Machine-learning estimates, not calculations

We ran ML-predicted hybrid DFT (HSE06) on the S<sub>O</sub>–Sc<sub>In</sub> complex in bixbyite In<sub>2</sub>O<sub>3</sub> and found that its pair binding energy ((S<sub>O</sub>-Sc<sub>In</sub>)<sup>••</sup> from S<sub>O</sub><sup>••</sup> + Sc<sub>In</sub><sup>×</sup>, isolated defects minus complex) is 0.31 eV.
When the Au<sub>C</sub>–Be<sub>Si</sub> complex in 4H-SiC is calculated with surrogate hybrid DFT (HSE06), the pair binding energy (E<sub>F</sub> at midgap, isolated defects minus complex) is 2.16 eV.
We ran surrogate hybrid DFT (HSE06) on the N<sub>Si</sub>–Li<sub>i</sub> complex in Si and found that its pair binding energy (neutral pair from neutral constituents, isolated defects minus complex) is 1.45 eV.
We ran ML-hybrid DFT (HSE06) on Mg on Si's site next to a vacancy of Si in alpha-quartz SiO2 (P3221) and found that its pair binding energy ((Mg<sub>Si</sub>-v<sub>Si</sub>)<sup>×</sup> from Mg<sub>Si</sub><sup>×</sup> + v<sub>Si</sub><sup>×</sup>, isolated defects minus complex) is 3.58 eV.
When the Be<sub>La</sub>–F<sub>O</sub> complex in hexagonal La<sub>2</sub>O<sub>3</sub> is calculated with estimated hybrid DFT (HSE06), the pair binding energy ((Be<sub>La</sub>-F<sub>O</sub>)<sup>••</sup> from Be<sub>La</sub><sup>•</sup> + F<sub>O</sub><sup>•</sup>, isolated defects minus complex) is 0.37 eV.
We ran surrogate hybrid DFT (HSE06) on Ge on Si's site next to interstitial Zr in ZrSiO4 (I41/amd) and found that its pair binding energy ((Ge<sub>Si</sub>-Zr<sub>i</sub>)<sup>×</sup> from Ge<sub>Si</sub><sup>×</sup> + Zr<sub>i</sub><sup>×</sup>, isolated defects minus complex) is 1.93 eV.
When Ca on Al's site next to Te on O's site in α-Al2O3 (R-3c) is calculated with estimated hybrid DFT (HSE06), the pair binding energy ((Ca<sub>Al</sub>-Te<sub>O</sub>)<sup>×</sup> from Ca<sub>Al</sub>′ + Te<sub>O</sub><sup>•</sup>, isolated defects minus complex) is 1.23 eV.
We ran ML-hybrid DFT (HSE06) on Al on Zn's site next to Se on S's site in zinc-blende ZnS (F-43m) and found that its pair binding energy ((Al<sub>Zn</sub>-Se<sub>S</sub>)<sup>•</sup> from Al<sub>Zn</sub><sup>•</sup> + Se<sub>S</sub><sup>×</sup>, isolated defects minus complex) is 0.07 eV.
We ran ML-predicted hybrid DFT (HSE06) on the Fe<sub>Hf</sub>–Si<sub>O</sub> complex in monoclinic HfO<sub>2</sub> and found that its pair binding energy ((Fe<sub>Hf</sub>-Si<sub>O</sub>)<sup>×</sup> from Fe<sub>Hf</sub>′ + Si<sub>O</sub><sup>•</sup>, isolated defects minus complex) is 2.41 eV.
We ran estimated hybrid DFT (HSE06) on Sn on In's site next to Ta on In's site in zinc-blende InP (F-43m) and found that its pair binding energy (E<sub>F</sub> at the VBM, isolated defects minus complex) is -0.58 eV.
We ran ML-estimated hybrid DFT (HSE06) on Li on Al's site next to interstitial Mn in wurtzite AlN (P63mc) and found that its pair binding energy ((Li<sub>Al</sub>-Mn<sub>i</sub>)′′ from Li<sub>Al</sub>′′ + Mn<sub>i</sub><sup>×</sup>, isolated defects minus complex) is 0.7 eV.
When the S<sub>As</sub>–v<sub>Al</sub> complex in AlAs is calculated with ML-predicted hybrid DFT (HSE06), the pair binding energy ((S<sub>As</sub>-v<sub>Al</sub>)′ from S<sub>As</sub><sup>•</sup> + v<sub>Al</sub>′′, isolated defects minus complex) is 1.4 eV.
We ran ML-estimated hybrid DFT (HSE06) on the W<sub>La</sub>–H<sub>i</sub> complex in rhombohedral perovskite LaAlO<sub>3</sub> and found that its pair binding energy (E<sub>F</sub> at midgap, isolated defects minus complex) is 0.29 eV.
When the Y<sub>Cu</sub>–H<sub>i</sub> complex in Cu<sub>2</sub>O (Pn-3m) is calculated with ML-predicted hybrid DFT (HSE06), the pair binding energy ((Y<sub>Cu</sub>-H<sub>i</sub>)<sup>•</sup> from Y<sub>Cu</sub><sup>•</sup> + H<sub>i</sub><sup>×</sup>, isolated defects minus complex) is 1.2 eV.
When the Mo<sub>Ga</sub>–Ti<sub>Ga</sub> complex in GaN is calculated with ML-predicted hybrid DFT (HSE06), the pair binding energy ((Mo<sub>Ga</sub>-Ti<sub>Ga</sub>)<sup>×</sup> from Mo<sub>Ga</sub><sup>×</sup> + Ti<sub>Ga</sub><sup>×</sup>, isolated defects minus complex) is 0.41 eV.
We ran ML-estimated hybrid DFT (HSE06) on the Hf<sub>Zn</sub>–v<sub>O</sub> complex in InGaZnO<sub>4</sub> (P2/m) (ordered arrangement of the alloy atoms) and found that its pair binding energy (neutral pair from neutral constituents, isolated defects minus complex) is -0.2 eV.
We ran ML-hybrid DFT (HSE06) on the Cu<sub>W</sub>–H<sub>i</sub> complex in 2H-WSe<sub>2</sub> (P6<sub>3</sub>/mmc) and found that its pair binding energy ((Cu<sub>W</sub>-H<sub>i</sub>)′ from Cu<sub>W</sub>′′ + H<sub>i</sub><sup>•</sup>, isolated defects minus complex) is 1.26 eV.
When the F<sub>O</sub>–P<sub>O</sub> complex in β-Ga<sub>2</sub>O<sub>3</sub> is calculated with surrogate hybrid DFT (HSE06), the pair binding energy ((F<sub>O</sub>-P<sub>O</sub>)<sup>••</sup> from F<sub>O</sub><sup>•</sup> + P<sub>O</sub><sup>•</sup>, isolated defects minus complex) is -0.14 eV.
We ran ML-predicted hybrid DFT (HSE06) on the S<sub>Ge</sub>–Zn<sub>Ge</sub> complex in zincblende Si<sub>0.5</sub>Ge<sub>0.5</sub> (ordered arrangement of the alloy atoms) and found that its pair binding energy ((S<sub>Ge</sub>-Zn<sub>Ge</sub>)<sup>×</sup> from S<sub>Ge</sub><sup>••</sup> + Zn<sub>Ge</sub>′′, isolated defects minus complex) is 1.24 eV.
We ran surrogate hybrid DFT (HSE06) on the Re<sub>B</sub>–Sr<sub>B</sub> complex in c-BN and found that its pair binding energy ((Re<sub>B</sub>-Sr<sub>B</sub>)′ from Re<sub>B</sub><sup>×</sup> + Sr<sub>B</sub>′, isolated defects minus complex) is 0.67 eV.
We ran surrogate hybrid DFT (HSE06) on the C<sub>O</sub>–La<sub>Sc</sub> complex in bixbyite Sc<sub>2</sub>O<sub>3</sub> and found that its pair binding energy ((C<sub>O</sub>-La<sub>Sc</sub>)<sup>•</sup> from C<sub>O</sub><sup>•</sup> + La<sub>Sc</sub><sup>×</sup>, isolated defects minus complex) is 0.55 eV.
We ran ML-estimated hybrid DFT (HSE06) on the Nb<sub>Si</sub>–O<sub>i</sub> complex in β-Si<sub>3</sub>N<sub>4</sub> and found that its pair binding energy ((Nb<sub>Si</sub>-O<sub>i</sub>)′ from Nb<sub>Si</sub><sup>•</sup> + O<sub>i</sub>′′, isolated defects minus complex) is 2.51 eV.
When the Cu<sub>i</sub>–F<sub>i</sub> complex in Ge is calculated with ML-estimated hybrid DFT (HSE06), the pair binding energy (neutral pair from neutral constituents, isolated defects minus complex) is 1.21 eV.
We ran estimated hybrid DFT (HSE06) on interstitial Li next to interstitial Ni in rutile TiO2 (P42/mnm) and found that its pair binding energy (Fermi level at the host's own trapped hole's level, isolated defects minus complex) is 0.02 eV.
We ran estimated hybrid DFT (HSE06) on Ag on Y's site next to Y on O's site in cubic Y2O3 (Ia-3) and found that its pair binding energy ((Ag<sub>Y</sub>-Y<sub>O</sub>)<sup>•</sup> from Ag<sub>Y</sub>′′ + Y<sub>O</sub><sup>•••</sup>, isolated defects minus complex) is 3.68 eV.
When the N<sub>C</sub>–Nb<sub>C</sub> complex in cubic diamond (C) is calculated with ML-estimated hybrid DFT (HSE06), the pair binding energy ((N<sub>C</sub>-Nb<sub>C</sub>)<sup>••</sup> from N<sub>C</sub><sup>•</sup> + Nb<sub>C</sub><sup>•</sup>, isolated defects minus complex) is 0.42 eV.
We ran ML-estimated hybrid DFT (HSE06) on S on Sb's site next to Sr on Ga's site in zinc-blende GaSb (F-43m) and found that its pair binding energy ((S<sub>Sb</sub>-Sr<sub>Ga</sub>)<sup>×</sup> from S<sub>Sb</sub><sup>•</sup> + Sr<sub>Ga</sub>′, isolated defects minus complex) is 1.02 eV.
We ran ML-predicted hybrid DFT (HSE06) on the Be<sub>Ga</sub>–Br<sub>P</sub> complex in GaP and found that its pair binding energy (E<sub>F</sub> at midgap, isolated defects minus complex) is 1.14 eV.
When Re on Ga's site next to Si on Ga's site in CuAu-I ordered InGaAs2 (P-4m2) (an ordered alloy) is calculated with ML-hybrid DFT (HSE06), the pair binding energy ((Re<sub>Ga</sub>-Si<sub>Ga</sub>)<sup>••</sup> from Re<sub>Ga</sub><sup>•</sup> + Si<sub>Ga</sub><sup>•</sup>, isolated defects minus complex) is -0.25 eV.
When the Ti<sub>Zn</sub>–Na<sub>i</sub> complex in ZnSe is calculated with ML-estimated hybrid DFT (HSE06), the pair binding energy ((Ti<sub>Zn</sub>-Na<sub>i</sub>)<sup>•</sup> from Ti<sub>Zn</sub><sup>×</sup> + Na<sub>i</sub><sup>•</sup>, isolated defects minus complex) is 0.19 eV.
We ran ML-estimated hybrid DFT (HSE06) on the Nb<sub>Hf</sub>–Ti<sub>Hf</sub> complex in zircon-type HfSiO<sub>4</sub> and found that its pair binding energy (E<sub>F</sub> at the CBM, isolated defects minus complex) is -0.77 eV.
We ran ML-predicted hybrid DFT (HSE06) on C on Mo's site next to Zn on Mo's site in 2H-MoS2 (P63/mmc) and found that its pair binding energy ((C<sub>Mo</sub>-Zn<sub>Mo</sub>)′′′ from C<sub>Mo</sub>′ + Zn<sub>Mo</sub>′′, isolated defects minus complex) is 0.11 eV.